Compound; Space group; Case; Functional; Remark; Result
6H-SiC(0001)/Ti2Cu3 interface; -; -; ML-r²SCAN with HSE06 band edges; this method failed a lab check; electron injection barrier 0.95 eV
InN; P6_3mc, No. 186; N self-interstitial; ML-r²SCAN; further charges may be stable; (+1/0) donor level above the valence band 0.74 eV
Si0.4375Ge0.53125Sn0.03125/MgS0.75Te0.25 on GaAs(110); -; -; ML-HSE06 + SOC; this method failed a lab check; valence band discontinuity ΔEv (positive if higher in the first layer) 1.63 eV
TaAlO4; I4_1md, No. 109; neutral O vacancy, O-rich limit; ML-r²SCAN; -; E_form 6.72 eV
Mg2TiRu2; I4/mmm, No. 139; -; ML-r²SCAN; -; estimated energy band gap 0.00 eV
Cs3Bi2Br6F3; P-3m1, No. 164; -; ML-r²SCAN+rVV10; -; estimated energy band gap 3.06 eV
ordered Mo0.5W0.5S3; P-4b2, No. 117; -; ML-r²SCAN; -; ε∞ 7.69
NaInSb; P-3m1; -; ML-r²SCAN; without LO-TO splitting; highest-frequency Γ mode without LO–TO splitting 181 cm-1
LuAgSn; P63mc; -; ML-r²SCAN; without LO-TO splitting; highest-frequency Γ mode without LO–TO splitting 168 cm-1
ZnO(000-1)/ScGa3 interface; -; -; ML-r²SCAN; -; γ_int -4.02 J/m^2
Tl2Al2TeO3; C2; Al vacancy; ML-r²SCAN with HSE06 band edges; further charges may be stable; (0/-1) acceptor level above the valence band 0.65 eV
GaAl2Sn; I4/mmm, No. 139; (112) face; ML-r²SCAN; -; work function Φ 4.14 eV
Te2Sn2SbP3; C2; -; ML-r²SCAN+rVV10; -; bulk modulus 30.9 GPa
Hg2ZrO4; Pbam, No. 55; (010) face, from the bulk band edges; ML-HSE06; -; ionization energy 6.91 eV
amorphous indium zinc magnesium oxide (In0.58Zn0.29Mg0.13O1.29); -; -; ML-r²SCAN+rVV10; a learned potential made the glass; Young's modulus (Y) 107 GPa
LiSr4B3N6; Im-3m; (310) surface; ML-r²SCAN; -; surface energy 1.15 J/m^2